Surrogate-model predictions for materials that may not exist (not simulated directly):

formula	symmetry	system	method	remark	result
rhombohedral La$_{4}$Tl$_{3}$	R$\bar{3}$	-	ML-HSE	-	estimated band gap E$_{g}$ 0.00 eV
orthorhombic HfRhZn	Pnma	-	ML-r²SCAN	-	estimated band gap E$_{g}$ 0.00 eV
graphite/single-layer TiS$_{3}$	-	-	ML-r2SCAN+rVV10	-	work of separation without relaxation 0.33 J m⁻²
Tc3Sn2GeSe8O4	P6322	-	ML-r²SCAN	-	electron effective mass 0.72 m0
Ba2P2Se6	P21/c	N on Se's site	ML-HSE	further charges may be stable	donor level (0/1+) above E$_{v}$ 0.48 eV
hexagonal NbN(10$\bar{1}$0) deposited on HfPdSn(110)	-	-	ML-r2SCAN+rVV10	this method failed a lab check	work of separation W$_{sep}$ 2.56 J m⁻²
rhombohedral Cs$_{8}$TlBa$_{6}$TmO$_{12}$	R3	temperature: 300	ML-r²SCAN	-	average LTC at 300 K excluding isotope scattering, from r2SCAN Boltzmann transport calculations 0.64 W/(m K)
Pb in contact with ZnO(000$\bar{1}$)	-	-	ML-r2SCAN with HSE06 band edges	this method failed a lab check	n-type SBH 0.55 eV
Sc$_{5}$Sn$_{3}$ in contact with AlGaN$_{2}$(10$\bar{1}$0)	-	-	ML-r2SCAN with HSE06 band edges	this method failed a lab check	n-type SBH 1.57 eV
orthorhombic KLa$_{4}$CoO$_{8}$	Cmmm	-	ML-r2SCAN+U and HSE06	-	static dielectric constant ε$_{0}$ 28.0
orthorhombic WRu	Pmma	-	ML-PBEsol + spin-orbit coupling	-	resistivity ρ at 300 K 21.3 micro-ohm cm
monoclinic La$_{2}$Ga$_{2}$O$_{7}$	Cm	-	ML-r²SCAN	-	m$_{h}$ 4.5 m0
cubic Ac$_{2}$SrNiO$_{6}$	Fm$\bar{3}$m	-	ML-r²SCAN	-	modulus of rigidity 67 GPa
SbTe glass (atomic ratio Sb:Te = 7:93)	-	-	ML-HSE	a learned potential made the glass	estimated band gap excluding tail states 1.06 eV
cubic YPdSeZn	F$\bar{4}$3m	-	ML-r²SCAN	-	plasma energy 4.62 eV
amorphous Co75H25 at 2.063 g/cm³	-	-	ML-r2SCAN+rVV10	a learned potential made the glass	E$_{form}$ 0.22 eV per atom
Ge$_{20.7}$Zr$_{7.3}$Hf$_{5.3}$O$_{66.7}$ glass	-	-	ML-r2SCAN+rVV10	a learned potential made the glass	E$_{form}$ -2.44 eV per atom
YTiO3	R3c	-	ML-r2SCAN+U	-	m$_{h}$ 8.5 m0
LaCl3	C2/m	-	ML-r2SCAN+rVV10	-	electron effective mass 17.2 m0
fcc Pt	-	Si as a dilute alloying solute	ML-r²SCAN	-	E$_{sol}$ relative to the pure solute element -1.40 eV
orthorhombic Hf$_{15}$SiO$_{32}$	Pmm2	-	ML-G0W0 with spin-orbit coupling	-	estimated band gap E$_{g}$ 6.05 eV
monoclinic Pd$_{13}$Ga$_{5}$	C2/m	(111) facet	ML-RPBE	-	E$_{ads}$(H) from RPBE -0.36 eV
AgGeS glass (atomic ratio Ag:Ge:S = 16:57:27)	-	-	ML-r2SCAN+rVV10	a learned potential made the glass	E 60 GPa
a-SiO$_{2}$ with a Ca$_{3}$Mo overlayer	-	-	ML-r²SCAN	a learned potential made the glass; this method failed a lab check	effective metal work function 3.01 eV
orthorhombic BeZnCu$_{4}$Te$_{2}$S$_{8}$	Pmn2$_{1}$	Zn monovacancy, at the chemical potential limit most favorable to the defect	ML-r2SCAN with HSE06 band edges	further charges may be stable	defect formation energy with E$_{F}$ halfway between the VBM and CBM 0.41 eV
Ba2ScIn4Sb3	P-4m2	-	ML-r²SCAN	-	estimated band gap E$_{g}$ 0.00 eV
hexagonal Cs$_{2}$NaGaF$_{6}$	-	-	ML-r²SCAN	-	electron effective mass 0.50 m0
monoclinic CrO	C2/c	-	ML-r²SCAN	-	formation energy -1.87 eV per atom
monoclinic Ag$_{2}$CdSiS$_{4}$	Pc	-	ML-HSE	-	estimated band gap E$_{g}$ 2.56 eV
FrMgMoF6	Imma	-	ML-HSE	-	estimated band gap E$_{g}$ 3.90 eV
Ta with La in solid solution (850 K)	-	-	ML-r²SCAN	-	Gibbs energy of GB segregation -1.31 eV
rhombohedral Sr$_{2}$Zn$_{2}$O$_{3}$F$_{2}$	R$\bar{3}$	-	ML-r²SCAN	-	estimated band gap E$_{g}$ 2.83 eV